{"formula": "GdCr₃Ga₄O₁₂", "sg": "R32", "xc": "ML-r2SCAN+U", "bulk over shear modulus": 2.31}
{"formula": "Co₂CaB₂", "sg": "I4/mmm", "xc": "ML-r2SCAN meta-GGA", "bulk over shear modulus": 1.33}